ordered In₀.₅Al₀.₅Sb (space group Pmc2₁), neutral antimony monovacancy, Sb-rich by ML-r2SCAN -> unrelaxed E_form 3.63 eV
MgCaGe (space group P4/nmm), neutral magnesium monovacancy, Mg-rich by ML-r2SCAN -> unrelaxed E_form 2.12 eV
BiRh (space group Pm3̄m), neutral rhodium monovacancy, Rh-rich by ML-r2SCAN -> unrelaxed E_form 0.355 eV
CaSr₂BaGe₂O₈ (space group P3̄m1), neutral calcium monovacancy, Ca-rich by ML-r2SCAN -> unrelaxed E_form 11.7 eV
Sc₃N₄ (space group P4/mnc), neutral nitrogen monovacancy, N-rich by ML-r2SCAN -> unrelaxed E_form 1.18 eV
GaCoSeO (space group I2₁2₁2₁), neutral cobalt monovacancy, Co-rich by ML-r2SCAN -> unrelaxed E_form 1.08 eV
CuNi (space group Pm3̄m), neutral copper monovacancy, Cu-rich by ML-r2SCAN -> unrelaxed E_form 1.59 eV
scandium orthovanadate (ScVO₄) (space group I4₁/amd), neutral oxygen monovacancy, O-rich by ML-r2SCAN -> unrelaxed E_form 5.7 eV
Zr2MoIr2O4 (space group P63/mmc), neutral Mo vacancy, Mo-rich by ML-r2SCAN+U -> unrelaxed E_form 2.11 eV
DyTbO3 (space group P63cm), neutral Tb vacancy, Tb-rich by ML-r2SCAN -> unrelaxed E_form 15.7 eV
AlTh₂C (space group P4₂/nnm), neutral aluminum monovacancy, Al-rich by ML-r2SCAN -> unrelaxed E_form 1.78 eV
Y₃RbSi₈ (space group P3̄m1), neutral yttrium monovacancy, Y-rich by ML-r2SCAN -> unrelaxed E_form 3.64 eV
InY (space group Pm3̄m), neutral indium monovacancy, In-rich by ML-r2SCAN -> unrelaxed E_form 1.52 eV
Mg₃PdLa₂ (space group Pmm2), neutral palladium monovacancy, Pd-rich by ML-r2SCAN -> unrelaxed E_form 2.22 eV
LiInSe2 (space group I-42d), neutral Se vacancy, Se-rich by ML-r2SCAN -> unrelaxed E_form 3.58 eV
FeLaSi₂ (space group Cmcm), neutral silicon monovacancy, Si-rich by ML-r2SCAN -> unrelaxed E_form 1.62 eV